These calculated values have been blurred a little, so none is exact

crystal; space group; system; functional; remark; result
HfSiO4; I41/amd; Cl_O–V_O complex [+3], zircon-type; approximate r2SCAN; -; energy barrier for diffusion (excluding formation) (in all three dimensions) 2.72 eV
Rh; Fm-3m; interstitial He atom, fcc; approximate r2SCAN; -; energy barrier for diffusion (excluding formation) (in all three dimensions) 0.4 eV
Y3Al5O12; Ia-3d; +4 state of C(i), garnet; approximate HSE06; -; migration barrier (in all three dimensions) 2.68 eV
InGaZnO4; P2/m; Mg migration by the interstitial mechanism, ordered crystalline, charge +2; approximate r2SCAN; -; migration barrier (along [0 1 0]) 1.34 eV
Si2N2O; -; interstitial Sn carrying total charge 0, orthorhombic; approximate r2SCAN; -; hopping barrier for long-range diffusion (along [0 0 1]) 0.9 eV
rhombohedral YOF; -; vacancy-mediated La_Y (V_Y partner) in charge state -3; approximate HSE06; -; migration enthalpy (within the (0 0 1) plane) 3.37 eV
ZnO; P63mc; Pd atom at an interstitial site, q = +1, wurtzite, unpaired electrons: 1; approximate r2SCAN; -; energy barrier for diffusion (excluding formation) (within the (0 0 1) plane) 0.43 eV
germanium; -; O_Ge + V_Ge complex [0]; approximate r2SCAN; At the lowest form or the saddle a carrier is only weakly bound, and spreads over much of the supercell; migration energy (in all three dimensions) 0.81 eV
AlAs; -; Ti atom at an interstitial site [+1], zinc-blende, unpaired electrons: 3; approximate r2SCAN; -; migration energy (in all three dimensions) 1.97 eV
ZnTe; F-43m; C migration by the interstitial mechanism, zinc-blende, charge -2; approximate r2SCAN; -; energy barrier for diffusion (excluding formation) (in all three dimensions) 0.5 eV
cubic BN; -; mobile interstitial Au carrying total charge -1; approximate HSE06; -; energy barrier for diffusion (excluding formation) (in all three dimensions) 5.77 eV
GeO2; P42/mnm; diffusing Si interstitials, q = +4, rutile; approximate HSE06; -; long-range migration barrier (along [0 0 1]) 1.38 eV
La2O3; -; -2 state of C on interstitial sites, hexagonal; approximate r2SCAN; -; energy barrier for diffusion (excluding formation) (within the (0 0 1) plane) 1.87 eV
tetragonal ZrO2; -; Na(i) with charge +1; approximate r2SCAN; "With this defect the whole of the smaller supercell can distort from the tetragonal structure, and fall in r2SCAN by 0.2 eV; The lowest form's or the saddle's largest moves, in the smaller cell and then in HSE06, add up to over 0.8 Å, so HSE06's value is less sure"; activation energy for migration (in all three dimensions) 3 eV
α-Al2O3; -; Hf on Al moving with a neighbouring V_Al in charge state -2; approximate r2SCAN; -; migration enthalpy (within the (0 0 1) plane) 2.76 eV
TiSi2; Fddd; W migration by the vacancy mechanism, C54, on Ti's site, paired with a vacancy of Ti; approximate r2SCAN; In r2SCAN the search met a form with two or more host atoms on other elements' sites, 1.3 eV under the path's top; migration energy (in all three dimensions) 4.55 eV
GaN; P63mc; Fe substituting Ga and migrating via a Ga vacancy carrying total charge -3, wurtzite, unpaired electrons: 5; approximate r2SCAN; -; activation energy for migration (within the (0 0 1) plane) 2.1 eV
LiTaO3; R3c; S migration by the interstitial mechanism, rhombohedral, charge -2; approximate r2SCAN; "In r2SCAN a form with the displaced host atom further from the guest, or the host further rearranged, lies up to 0.3 eV below the lowest compact form; The lowest form's or the saddle's largest moves, in the smaller cell and then in HSE06, add up to over 0.8 Å, so HSE06's value is less sure"; diffusion barrier (along [1 -1 -1]) 0.78 eV
zinc-blende GaSb; -; interstitial Ag atoms [+1]; approximate r2SCAN; -; rate-limiting migration barrier (in all three dimensions) 0.69 eV
SnO; P4/nmm; Sb on interstitial sites [+1], tetragonal; approximate HSE06; -; migration barrier (within the (0 0 1) plane) 0.47 eV
bixbyite Y2O3; -; F substituting O and migrating via a O vacancy in charge state +1; approximate r2SCAN; -; activation energy for migration (in all three dimensions) 1.61 eV
bcc Mo; -; Ti_Mo bound to a nearest-neighbour Mo vacancy; approximate r2SCAN; -; kinetic barrier to long-range diffusion (in all three dimensions) 1.33 eV
fcc Ag; -; vacancy-mediated Al_Ag (V_Ag partner); approximate r2SCAN; -; migration barrier (in all three dimensions) 0.57 eV
CaF2; Fm-3m; Ge atom at an interstitial site in the +2 charge state, fluorite-type; approximate r2SCAN; r2SCAN's barrier changed by -0.34 eV from the smaller supercell to the larger, so it may not be converged in the cell's size; migration barrier (in all three dimensions) 1.85 eV
MgO; Fm-3m; Cu migration by the interstitial mechanism, rock-salt, charge +1; approximate r2SCAN; -; energy barrier for diffusion (excluding formation) (in all three dimensions) 0.02 eV
HfO2; -; B interstitial, q = +3, monoclinic; approximate r2SCAN; -; activation energy for migration (along [0 0 1]) 0.56 eV
wurtzite AlN; -; Br in interstitial configuration in the -1 charge state; approximate HSE06; r2SCAN's barrier changed by +0.30 eV from the smaller supercell to the larger, so it may not be converged in the cell's size; hopping barrier for long-range diffusion (within the (0 0 1) plane) 1.24 eV
bixbyite Sc2O3; -; C_O-V_O pair in charge state 0; approximate r2SCAN; -; migration barrier (in all three dimensions) 2.58 eV
Pt; Fm-3m; Nb_Pt-V_Pt pair, fcc; approximate r2SCAN; The lowest form has the vacancy as far from the guest as the definition allows, so they may repel, and be kept together only by the definition; migration barrier (in all three dimensions) 2.49 eV
zinc-blende InP; -; O interstitial in charge state 0; approximate r2SCAN; -; migration energy (in all three dimensions) 2.22 eV
HfZrO4; Pc; Cu migration by the interstitial mechanism, ordered ferroelectric, charge +1; approximate r2SCAN; -; diffusion barrier (along [1 0 0]) 1.34 eV
GaP; -; -3 state of La_Ga–V_Ga pair, zinc-blende; approximate HSE06; The r2SCAN search in 216 sites also met a path whose top is at only about 2.2 eV; migration barrier (in all three dimensions) 2.83 eV